Surrogate-model predictions

I4/mcm Ta2Si(211) covered by Fm-3m HfN(100)
functional: ML-predicted r²SCAN+rVV10
work of separation: 2.76 J/m²

Pnnm In4Se3(010) covered by P4_2/mnm CoGa3(001)
functional: ML-predicted r²SCAN+rVV10
remark: this method failed a lab check: work of separation
work of separation: 0.97 J/m²

P6_222 NbSi2(10-10) covered by P2_1/c Pt5Se4(001)
functional: ML-predicted r²SCAN+rVV10
work of separation: 2.8 J/m²

I4/mmm Bi2O2Se(103) covered by P2_1/m TiS3(10-1)
functional: ML-predicted r²SCAN+rVV10
work of separation: 0.53 J/m²

P-3m1 Co2AlSi2(0001) covered by C2/m Nb2Se(100)
functional: ML-predicted r²SCAN+rVV10
work of separation: 1.95 J/m²

I-4 Ni3P(101) covered by I4/mmm TiGa3(101)
functional: ML-predicted r²SCAN+rVV10
work of separation: 3.45 J/m²

P-6m2 NbN(10-11) on I41md TaP(001)
functional: ML-predicted r²SCAN+rVV10
work of separation: 4.01 J/m²

P6_3/mmc Zr(0001) covered by P4_2/mnm Ti2N(110)
functional: ML-predicted r²SCAN+rVV10
work of separation: 3.57 J/m²

La(001) on ReB2(11−20) (rhenium diboride structure)
functional: ML-predicted r²SCAN+rVV10
remark: this method has passed no lab check, and failed one on pairs that react
work of separation: 3.5 J/m²

Cmcm ScGe(111) on P4/mmm NbIr(110)
functional: ML-predicted r²SCAN+rVV10
work of separation: 3.34 J/m²

P6_3/mmc Ti(0001) covered by Cmcm CrB(111)
functional: ML-predicted r²SCAN+rVV10
work of separation: 5.42 J/m²

Cmcm CaAg(001) covered by Im-3m Cs(110)
functional: ML-predicted r²SCAN+rVV10
work of separation: 0.51 J/m²

Pm-3m YPt3(100) on Fm-3m GeTe(110)
functional: ML-predicted r²SCAN+rVV10
remark: this method failed a lab check: work of separation
work of separation: 2.62 J/m²

I4_1/a CaWO4(101) covered by Pm-3n V3Sn(100)
functional: ML-predicted r²SCAN+rVV10
remark: this method failed a lab check: work of separation
work of separation: 1.23 J/m²

C2/m Pt3Si(11-1) covered by P-6m2 MoC(11-20)
functional: ML-predicted r²SCAN+rVV10
work of separation: 4.32 J/m²

I4/mcm CuAl2(211) covered by Fm-3m Ag(111)
functional: ML-predicted r²SCAN+rVV10
work of separation: 2.11 J/m²

P-6m2 GaSe(0001) on Fm-3m SnTe(100)
functional: ML-predicted r²SCAN+rVV10
work of separation: 0.27 J/m²

R-3m RbTmS2(0001) covered by P2_12_12 Pd7Se4(010)
functional: ML-predicted r²SCAN+rVV10
remark: this method failed a lab check: work of separation
work of separation: 0.44 J/m²

I4/mmm HfH2(101) on P63mc CuI(10-10)
functional: ML-predicted r²SCAN+rVV10
remark: this method failed a lab check: work of separation
work of separation: 0.9 J/m²

Pm-3n Cr3Si(100) covered by P-6m2 WC(10-10)
functional: ML-predicted r²SCAN+rVV10
work of separation: 4.99 J/m²

P6_3/mmc GaS(0001) covered by R-3m KSmS2(0001)
functional: ML-predicted r²SCAN+rVV10
work of separation: 0.2 J/m²

P42/mnm Ti2N(111) on P6/mmm La10Si8O3(10-10)
functional: ML-predicted r²SCAN+rVV10
work of separation: 2.76 J/m²

P63/mcm Ti5Si3(0001) on Pm-3n Nb3Ge(111)
functional: ML-predicted r²SCAN+rVV10
work of separation: 4.46 J/m²

P2_1/c Ba3P14(010) covered by Pmc2_1 AlGaN2(010) [wurtzite (10-10)]
functional: ML-predicted r²SCAN+rVV10
work of separation: 0.98 J/m²